Output of a DFT surrogate for materials that may not exist (not simulated directly)

- Pt (001)/Ca-terminated CaZrO<sub>3</sub> (010) interface: ML-r2SCAN+rVV10 with HSE06 band edges electron barrier 2.54 eV
- Sr2Bi3Nb3O14 in P-1: ML-r²SCAN bulk modulus 76 GPa
- AlNb<sub>6</sub>Lu in Pmm2, (110) surface plane: ML-r²SCAN surface energy 2.05 J/m²
- ScRb<sub>3</sub>Sb<sub>2</sub> in Ibam, C dopant on a Sb site: ML-r2SCAN with HSE06 band edges (remark: further charges may be stable) transition level above valence band (0/-1) 0.92 eV
- ZrC (100) contact to 1L-GaTe: ML-r2SCAN+rVV10 with HSE06 band edges (remark: this method failed a lab check) electron barrier 0.49 eV
- P-3m1 Li2CeP2(10-11) on F-43m BN(110): ML-r2SCAN+rVV10 (remark: this method failed a lab check) work of separation 0.67 J/m²
- Ni (111) contact to 1L-Sb<sub>2</sub>Te<sub>3</sub>: ML-r2SCAN+rVV10 unrelaxed work of separation 1.55 J/m²
- In (101)/Ti<sub>2</sub>N (101) interface: ML-r2SCAN+rVV10 (remark: this method failed a lab check) work of separation 2.33 J/m²
- ZnCdHg<sub>2</sub>S<sub>4</sub> in I-42m, (102) surface plane: ML-r²SCAN surface energy 0.36 J/m²
- AgMg (110)/CaZrO<sub>3</sub> (001) interface: ML-r2SCAN+rVV10 with HSE06 band edges electron barrier 1.31 eV
- amorphous SiO<sub>2</sub>/HfO<sub>2</sub> with a dipole layer of Ge oxide (10.9×10¹⁴ cations/cm²): ML-r²SCAN (remark: a learned potential made the glass; this method failed a lab check; the HfO2 is largely crystalline) threshold shift -0.060 V
- ZrSrAs<sub>2</sub> in R-3m: ML-r²SCAN plasma frequency 1.92 eV
- Pnma CaTiO3(001) on Pm-3m KMnF3(100): ML-r2SCAN+rVV10 with HSE06 band edges valence offset (film less substrate) -0.53 eV
- Ta3B4 on InAlP2(110): ML-r²SCAN interface energy 1.61 J/m²
- ScGdNaKS<sub>4</sub> in P2/m, Br dopant on a S site: ML-r2SCAN with HSE06 band edges (remark: further charges may be stable) transition level above valence band (+1/0) 2.72 eV
- ZrOSe in P4/nmm: ML-HSE06+D3 predicted band gap 1.39 eV
- Mg<sub>2</sub>Si (110)/tetragonal BaTiO<sub>3</sub> (100) heterojunction: ML-r2SCAN+rVV10 with HSE06 band edges valence offset (film less substrate) 3.27 eV
- InZn<sub>4</sub>Na<sub>3</sub>F<sub>12</sub> in R3: ML-r2SCAN+rVV10 mean electron mass 0.91 electron masses
- Ti<sub>0.63</sub>Zr<sub>0.21</sub>Ba<sub>0.16</sub>O<sub>1.84</sub> glass: ML-r2SCAN+rVV10 (remark: a learned potential made the glass) Young's modulus 101 GPa
- GaP (110) contacted by Ti<sub>3</sub>Rh<sub>5</sub>: ML-r²SCAN interface energy 0.61 J/m²
- Al<sub>2</sub>ScCOAs in R-3m: ML-r²SCAN static permittivity 20.6
- Cu (001)/SnO<sub>2</sub> (101) interface: ML-r2SCAN+rVV10 with HSE06 band edges electron barrier -0.05 eV
- SrHfO3/K0.5Na0.5SbO3 on PbTiO3(001): an ML model of a dielectric-dependent hybrid+SOC (remark: this method failed a lab check) hole barrier from the first layer into the second 0.26 eV
- Au (001)/Nb-terminated NbB<sub>2</sub> (0001) interface: ML-r2SCAN+rVV10 (remark: this method failed a lab check) work of separation 4.17 J/m²